The following values are all machine-learning estimates of the named functional's results, rather than calculations or measurements. Some random noise has been added.

With ML-estimated r2SCAN, the energy of segregation (dopant at the optimal interface site minus dopant in the semiconductor) for one Se atom in place of a host Ge atom at the plane of contact between amorphous AlLaO3 and Ge(001) (remark: an idealized interface; a learned potential made the glass) is -1.3 eV.
With the ML-estimated r2SCAN functional, the interface segregation energy for substitutional B at an interface site in the amorphous SiO2/SiGe3(001) stack (remark: an idealized interface; a learned potential made the glass) works out to -0.4 eV.
ML-estimated r2SCAN puts the interfacial dopant segregation energy for Mg on the Si sublattice at the plane of contact between amorphous Y2Zr2O7 and Si3Ge(001) (remark: an idealized interface; a learned potential made the glass) at -1.9 eV.
Entry for the YB2/Si(111) interface with B occupying one Si site (remark: an idealized interface): ML-estimated r2SCAN segregation energy per dopant atom = -0.5 eV.
We consider the Sb_Si substitutional defect at the Si(110) face beneath a layer of V (bcc) (remark: an idealized interface), for which the ML-estimated r2SCAN energy of segregation (dopant at the optimal interface site minus dopant in the semiconductor) is about -0.6 eV.
